Surrogate-model predictions

We ran surrogate HSE06 hybrid DFT on the Ga–C complex (GaAl–CO) in theta-Al$_{2}$O$_{3}$ (space group C2/m) and found that its binding energy (energy cost of separating the pair) for neutral pair from neutral constituents is 0.15 eV.
We ran ML-HSE06 hybrid DFT on the F–F complex (FSi–FC) in 4H-SiC (space group P6$_{3}$mc) and found that its binding energy (energy cost of separating the pair) for neutral pair from neutral constituents is 5 eV.
When the Na–N complex (Na$_\text{i}$–N$_\text{i}$) in Hf1 O2 (space group Pca2$_{1}$) is calculated with ML-estimated HSE06 hybrid DFT, the binding energy (energy cost of separating the pair) for N$_\text{i}$′ + Na$_\text{i}^{•}$ ⇌ (N$_\text{i}$-Na$_\text{i}$)$^{×}$ is 0.46 eV.
We ran ML-HSE06 hybrid DFT on the Pd–N complex (PdSi–NSi) in Si and found that its binding energy (energy cost of separating the pair) for neutral pair from neutral constituents is 1.55 eV.
When the F–Co complex (F$_\text{i}$–Co$_\text{i}$) in Ga1 N1 is calculated with ML-estimated HSE06 hybrid DFT, the binding energy (energy cost of separating the pair) for Co$_\text{i}^{•}$ + F$_\text{i}$′ ⇌ (Co$_\text{i}$-F$_\text{i}$)$^{×}$ is 0.9 eV.
We ran ML-predicted HSE06 hybrid DFT on the Li–Be complex (Li$_\text{i}$–Be$_\text{Si}$) in low quartz (SiO$_{2}$) and found that its binding energy (energy cost of separating the pair) for neutral pair from neutral constituents is 7.25 eV.